Estimates, from a fitted model

Table. ML-estimated longitudinal sound velocity [km/s].
SnTe0.01Se0.99, 3.06
ScW2 (Fd-3m, cubic), 4.85
Fe23C6, 5.8
Pd0.97V0.03, 4.56
VPNi, 6.9
Zr1.12Ir0.735Pd0.245Sb0.9, 4.72
ordered CGe0.5Si0.5Hf2, 5.3
Ba0.92Ni4Sb4.09Sn7.91 (Im-3, cubic), 4.18
Ca0.92Ce0.08, 3.97
Na0.92Ca0.08Al1.09Si2.91O8, 6.7
Yb3B5O12 (Ia-3d, cubic), 7.3
GdPtSb, 4.05
Zn0.53Cd2.47P2, 4.13
NbCr1.84Ti0.16 (Fd-3m, cubic), 6.3
Ba0.92Ni4Sn3.5Sb8.5, 4.20
TmPSe, 4.54
YEr4Al8, 5.2
Sm5Bi3, 3.30
Sr0.92Pd4Sb3.74Sn8.26, 3.81
Ba4MnSn2Te9, 2.87
K6InSb3 (P2_1/m, monoclinic), 2.94
LuNi0.9Co0.1Sb, 4.46